Approximate values: calculated results with some random noise added.

In the approximate r²SCAN description of V_Au-mediated In_Au diffusion in cubic gold (Au) (Fm-3m, No. 225, fcc), the solute–vacancy binding energy Eb (Eb > 0 for attraction) is 0.09 eV.
With approximate r²SCAN, the solute–vacancy binding energy Eb (Eb > 0 for attraction) for Cr migration by the vacancy mechanism in Ta (Im-3m, bcc, on Ta's site, paired with a vacancy of Ta) is about 0.23 eV.
Method: approximate r²SCAN; property: solute–vacancy binding energy Eb (Eb > 0 for attraction); structure: Co migration by the vacancy mechanism in Pt (Fm-3m, fcc, on Pt's site, paired with a vacancy of Pt) (remark: In r2SCAN the guest polarises the host, so that the supercell has 24 Bohr magnetons at the lowest form, and 20 at the saddle; The program warned of saddle_point at the lowest form or on the highest hop, so an electronic state may not be the lowest); value: 0.02 eV.
The short answer is that the approximate r²SCAN solute–vacancy binding energy Eb (Eb > 0 for attraction) for Al migration by the vacancy mechanism in Ru (P63/mmc, hcp, on Ru's site, paired with a vacancy of Ru) is 0.26 eV.
